These calculated values have been blurred a little, so none is exact.

The approximate r2SCAN+rVV10 data give the ideal work of separation for R3m RbIO$_{3}$(11-20)/C2/m HgCdO$_{2}$(100) as about 0.5 J/m².
Approximate r2SCAN+rVV10 | Au(111) on Mo-ended MoC(0001) (tungsten carbide structure) | ideal work of separation | 3.5 J/m²
Method: approximate r2SCAN+rVV10; property: ideal work of separation; structure: F-43m AlP(110)/Cmc2$_{1}$ Ag$_{2}$GeS$_{3}$(100); value: 1.0 J/m².
The approximate r2SCAN+rVV10 functional places the ideal work of separation for R-3m Bi(01-12) on I-42d SiO2(101) (remark: this method failed a lab check: work of separation) at 2.0 J/m².
